# Surrogate-model predictions for possibly hypothetical materials (not first-principles results)

With ML-r²SCAN, we obtain for Hf2CdN (Cmcm) an interband ε2 at 0.75 eV of 29.9.

Calculations on Ba3Mo2O9 (R-3c) with ML-HSE yield an electronic polarizability volume of 24.3 Å³ per formula unit.

With ML-r2SCAN+SOC, we obtain for Sr2Pd3O8 (R-3m) an α (VB spin splitting) of 0.0000 eV Å.

With ML-r²SCAN, we obtain for Pt35SnS36 (Pmm2) a r2SCAN gap without SOC of 0.33 eV.